Machine-learning estimates, not calculations

monoclinic HfO2, nearest-neighbour configuration of the Y-on-Hf substitution and the Hf monovacancy by ML-predicted HSE06 => binding energy in the neutral charge state 0.96 eV